Estimated by a model fitted to DFT

{"compound": "3C-SiC", "system": "vacancy-assisted diffusion of substitutional Mn on Si sites, neutral", "method": "ML-DFT-HSE06", "migration barrier [eV]": 5.21}
{"compound": "corundum Al₂O₃", "system": "Taᵢ migration, +3 charge state", "method": "ML-predicted DFT-r2SCAN", "migration barrier [eV]": 3.5}